Estimated by a model fitted to DFT

Calculations on Si on Hf's site next to interstitial Mn in monoclinic HfO2 (P21/c) with surrogate HSE yield an E_b for Si_Hf^{-2} + Mn_i^{-1} -> (Si_Hf–Mn_i)^{-3} (positive if bound) of 0.57 eV.
Calculations on the Au-Cl pair (Au_C–Cl_C) in 4H-silicon carbide with ML-estimated HSE (remark: shallow levels aren't counted) yield a (+1/+2) defect level above the top of the valence band of 1.37 eV.
With surrogate HSE, we obtain for As on Si's site next to interstitial Na in diamond cubic Si (Fd-3m) an E_b for As_Si^{+1} + Na_i^{+1} -> (As_Si–Na_i)^{+2} (positive if bound) of -0.46 eV.
With surrogate HSE, we obtain for the Sn-W pair (Sn_Zr–W_Zr) in monoclinic zirconium dioxide (remark: shallow levels aren't counted) a (+1/+2) defect level above the top of the valence band of 3.03 eV.
Calculations on the F-N pair (F_i–N_i) in ZB gallium arsenide with ML-estimated HSE yield an E_b for neutral pair from neutral constituents (positive if bound) of 1.28 eV.
With ML-estimated HSE, we obtain for the Cd-Ti pair (Cd_Ge–Ti_Ge) in rutile germania an E_b for Cd_Ge^{+1} + Ti_Ge^{0} -> (Cd_Ge–Ti_Ge)^{+1} (positive if bound) of 0.21 eV.
With ML-estimated HSE, we obtain for the C-Mn pair (C_N–Mn_i) in beta-silicon nitride (remark: shallow levels aren't counted) an acceptor ionization energy (-1/0) of 4.26 eV.
Calculations on the F-Y pair (F_N–Y_Ga) in wurtzite gallium nitride with estimated HSE yield an E_b for F_N^{+2} + Y_Ga^{0} -> (F_N–Y_Ga)^{+2} (positive if bound) of 0.51 eV.
Calculations on the Li-vacancy pair (Li_Ga–V_Ga) in β-gallium(III) oxide with surrogate HSE yield an E_b for Li_Ga^{-1} + V_Ga^{+1} -> (Li_Ga–V_Ga)^{0} (positive if bound) of 1.21 eV.
Calculations on the As-C pair (As_Si–C_i) in low quartz (silica) with ML-predicted HSE (remark: shallow levels aren't counted) yield an acceptor ionization energy (-1/0) of 4.82 eV.
With ML-estimated HSE, we obtain for Te on O's site next to W on In's site in bixbyite In2O3 (Ia-3) an E_b for Fermi level at the host's own trapped hole's level (positive if bound) of -3.66 eV.
Calculations on the Cl-vacancy pair (Cl_N–V_N) in cubic boron nitride (F-43m, no. 216) with surrogate HSE yield an E_b for Cl_N^{+2} + V_N^{0} -> (Cl_N–V_N)^{+2} (positive if bound) of 1.07 eV.
With surrogate HSE, we obtain for the B-Mg pair (B_La–Mg_La) in hexagonal lanthana (remark: shallow levels aren't counted) a (-3/-1) defect level above the top of the valence band of 4.73 eV.
Calculations on Al on Y's site next to In on Y's site in cubic Y2O3 (Ia-3) with ML-HSE yield an E_b for Al_Y^{0} + In_Y^{-2} -> (Al_Y–In_Y)^{-2} (positive if bound) of 0.46 eV.
Calculations on Co diffusing interstitially in bixbyite scandia (q=+2) with ML-predicted r²SCAN yield a migration barrier of 1.47 eV.
With ML-estimated HSE, we obtain for Cl migration by the interstitial mechanism in CdTe (F-43m) (zinc-blende, charge +3) a migration barrier of 1.06 eV.